Note: every value here is a machine-learned estimate of the named method's result; none was calculated or measured. Some random noise has been added.

What does ML-hybrid DFT (HSE06) give for the association energy (positive if bound) for neutral pair from neutral constituents of substitutional Ca on the Ge site paired with interstitial B in quartz-type GeO$_{2}$? 8.9 eV.
According to ML-hybrid DFT (HSE06), the pair binding energy for neutral defects (positive = bound) for a vacancy of C next to Fe on Si's site in 4H-SiC (P63mc) equals about 3.3 eV.
Note that the ML-DFT (r2SCAN) interface segregation energy for the chlorine interstitial at the interface that Si(111) forms with ZrW₂ (remark: an idealized interface) is about -3.5 eV.
If you need the binding energy (positive if they attract) (between neutral defects) for the Co–Na complex (Co_i–Na_i) in germanium (Ge), ML-hybrid DFT (HSE06) gives 1.2 eV.
ML-hybrid DFT (HSE06) puts the association energy for neutral defects (isolated defects minus complex) for Ru on Ga's site next to Sc on Ga's site in CuAu-I ordered InGaAs2 (P-4m2, an ordered alloy) at 0.4 eV.
What does ML-hybrid DFT (HSE06) give for the association energy (neutral defects, energy released on pairing) of H on Si's site next to interstitial Hf in diamond cubic Si (Fd-3m)? 3.3 eV.
Applied to the Sb_P–Auᵢ center in indium monophosphide (InP), ML-hybrid DFT (HSE06) gives the binding energy (positive if they attract) (between neutral defects) as 0.3 eV.
ML-DFT (r2SCAN) puts the interfacial segregation energy (energy at the preferred interface site, taking the semiconductor interior as zero) for an extra nitrogen atom between lattice sites located at the Si(110)/HfGe boundary (remark: an idealized interface) at -2.3 eV.
The ML-DFT (r2SCAN) prediction for the segregation energy (final minus initial energy as the dopant leaves the semiconductor interior for the best interface site) of an interface between Si₀.₆Ca₀.₄O₁.₁₆N₀.₂₉ and SiGe(100) containing an extra nitrogen atom between lattice sites (remark: an idealized interface; a learned potential made the glass) is -0.63 eV.
Method: ML-r2SCAN+rVV10; property: relaxed work of separation (cost per unit area of detaching the film, with the impurity on the more favourable face); structure: the Ru(0001)/Si-terminated La₂SiO₅(010) junction incorporating magnesium at 11.3 atoms per nm² (remark: this method failed a lab check: a work of adhesion's change between two substrates); value: about 1.4 J m⁻².
The value we adopt for the ML-DFT (r2SCAN) interfacial segregation energy of the Pd₂Ga (relaxed from COD 8102983)/Si(110) heterointerface hosting aluminum substituting for Si (remark: an idealized interface) is about -1.3 eV.
For the separation energy per unit area (after relaxation, impurity kept on the side that minimizes the energy) of MoO₂(010) coated with Al(111), with phosphorus at an areal density of 6.2 nm^-2 at the boundary (remark: this method has passed no lab check, and failed one on pairs that react), ML-r2SCAN+rVV10 yields 2.59 J m⁻².
ML-DFT (r2SCAN) segregation energy per atom (most stable interface position minus a position inside the semiconductor) for substitutional boron at the interface between ScSi and Si(111) (remark: an idealized interface): -0.6 eV.
We consider the Cl interstitial adjacent to a Li substitutional on Y in cubic Y2O3, for which the ML-hybrid DFT (HSE06) E_bind (energy cost of separating the pair) for neutral pair from neutral constituents is about 2.3 eV.
Evaluating the relaxed separation energy per unit area for Cu(001) on V₂C(111) with 2/3 ML of boron where the two meet (remark: this method has passed no lab check, and failed one on pairs that react) with ML-r2SCAN+rVV10 gives about 3.3 J m⁻².
Estimated minimum segregation energy (interface minus semiconductor interior, at the most favourable site) for one vanadium atom in an interstitial position at an interface site in the Ta₃Sn/Si(110) stack (remark: an idealized interface) (ML-DFT (r2SCAN)): -2.6 eV.
